Estimates for ideal, clean interfaces

Ti(0001) on top of RuO<sub>2</sub>(100) (rutile structure); surrogate r2SCAN+rVV10 (remark: this method has passed no lab check, and failed one on pairs that react); interfacial work of separation 7.75 J/m2
Im-3m V(111)/Fm-3m ThGe(100); surrogate r2SCAN+rVV10; interfacial work of separation 2.79 J/m2
In(101) on top of Sc<sub>2</sub>O<sub>3</sub>(110) (bixbyite structure); surrogate r2SCAN+rVV10 (remark: this method failed a lab check: a work of adhesion's change between two substrates); interfacial work of separation 0.76 J/m2
Bi(0001) on top of WB(110) (α-MoB structure); surrogate r2SCAN+rVV10 (remark: this method has passed no lab check, and failed one on pairs that react); interfacial work of separation 1.02 J/m2
Pmmn Cu<sub>3</sub>Sn(100)/Pnma Co<sub>2</sub>Si(001); surrogate r2SCAN+rVV10; interfacial work of separation 3.03 J/m2
Fm-3m YSb(100)/Fm-3m Rh(111); surrogate r2SCAN+rVV10; interfacial work of separation 2.74 J/m2
Cmcm ScSi(010)/Pm-3m ThTe(110); surrogate r2SCAN+rVV10; interfacial work of separation 1.95 J/m2
R-3m NaLuS<sub>2</sub>(10-14)/Fm-3m Mg<sub>2</sub>Si(111); surrogate r2SCAN+rVV10; interfacial work of separation 0.79 J/m2
Fm-3m AgCl(100)/R-3m RbLuO<sub>2</sub>(0001); surrogate r2SCAN+rVV10; interfacial work of separation 0.45 J/m2
Cmcm Nb<sub>2</sub>B<sub>3</sub>(010)/Fm-3m PtIn<sub>2</sub>(110); surrogate r2SCAN+rVV10; interfacial work of separation 3.06 J/m2
Cmcm HfSi<sub>2</sub>(001)/Pnma Pt<sub>3</sub>Ge<sub>2</sub>(101); surrogate r2SCAN+rVV10; interfacial work of separation 2.7 J/m2
P4/nmm PaAs2(001) on Im-3m Mo(100); surrogate r2SCAN+rVV10; interfacial work of separation 3.13 J/m2
Al<sub>3</sub>Sc(111) on top of TiN(110) (rock salt structure); surrogate r2SCAN+rVV10 (remark: this method has passed no lab check, and failed one on pairs that react); interfacial work of separation 2.71 J/m2
Fm-3m HfC(100) on I4/mmm Ba4As2O(001); surrogate r2SCAN+rVV10 (remark: this method failed a lab check: work of separation); interfacial work of separation 0.73 J/m2
Cmcm FeAl<sub>6</sub>(001)/P4<sub>2</sub>/nmc HfO<sub>2</sub>(101); surrogate r2SCAN+rVV10 (remark: this method failed a lab check: work of separation); interfacial work of separation 1.54 J/m2
Pm-3m CuAu<sub>3</sub>(110)/Im-3m Ta(110); surrogate r2SCAN+rVV10; interfacial work of separation 4.11 J/m2